Task: estimate the ML-r2SCAN+rVV10 with HSE06 band edges result for I-43d Bi4Si3O12(100) on R-3m LiRhO2(10-14).
Answer: band offset VBM(Bi4Si3O12) − VBM(LiRhO2) -1.58 eV

Task: estimate the ML-r2SCAN+rVV10 with HSE06 band edges result for KF(100)/LaGaO3(110).
Answer: band offset VBM(KF) − VBM(LaGaO3) -1.87 eV

Task: estimate the ML-r2SCAN+rVV10 with HSE06 band edges result for Ba2PdF6(100)/rhombohedral GeTe(11-20).
Answer: band offset VBM(Ba2PdF6) − VBM(GeTe) -3.21 eV

Q: What does ML-r2SCAN+rVV10 with HSE06 band edges give for Cu2MgSiS4(010)/BaCl2(001)?
A: The band offset VBM(Cu2MgSiS4) − VBM(BaCl2) is 1.98 eV.